{"formula": "Fm-3m Ni(100) on F-43m ScNiSb(110)", "xc": "ML-r2SCAN+rVV10", "remark": "this method failed a lab check", "separation work [J/m²]": 3.42}
{"formula": "Pnma YCuS2(100) on R-3c LaAlO3(01-12)", "xc": "ML-r2SCAN+rVV10", "remark": "this method failed a lab check", "separation work [J/m²]": 1.50}
{"formula": "LaNbO4(010) covered by bcc W(110)", "xc": "ML-r2SCAN+rVV10", "remark": "this method failed a lab check", "separation work [J/m²]": 1.49}
{"formula": "Cmc21 Bi2SiO5(110) on Pnma TcP3(100)", "xc": "ML-r2SCAN+rVV10", "remark": "this method failed a lab check", "separation work [J/m²]": 1.04}